Values estimated by a neural network for real and hypothetical materials (not first-principles results)

[ML-r2SCAN] Sc5Ru4Cu (space group P4/mmm): reflectivity (550 nm) = 42.5 %
[ML-r2SCAN] LaSc2AuCu2Al3 (space group Amm2, No. 38): reflectivity (550 nm) = 54.9 %
[ML-r²SCAN+rVV10] NaHf3Bi2Sb3 (space group P6/mmm, No. 191): reflectivity (550 nm) = 46.7 %
[ML-r2SCAN] YIr2GeSi (space group I4mm, No. 107): reflectivity (550 nm) = 45.5 %
[ML-r2SCAN] Au3Ru2Sc (space group P4/mmm, No. 123): reflectivity (550 nm) = 61.6 %
[ML-r2SCAN] Ga6PdAg2 (space group P-3m1, No. 164): reflectivity (550 nm) = 75.3 %
[ML-r2SCAN] YPt5Al2 (space group Immm, No. 71): reflectivity (550 nm) = 57.1 %
[ML-r2SCAN] YMoB4 (space group R-3m, No. 166): reflectivity (550 nm) = 45.6 %
[ML-r2SCAN] Mg4Fe4IrRh3 (space group R-3m, No. 166): reflectivity (550 nm) = 57.7 %
[ML-r2SCAN] Ni3Cd2As (space group R-3m, No. 166): reflectivity (550 nm) = 51.5 %
[ML-r2SCAN] Ag2PtAu (space group P-3, No. 147): reflectivity (550 nm) = 58.8 %
[ML-r2SCAN] EuZrS3 (space group Pnma, No. 62): reflectivity (550 nm) = 26.4 %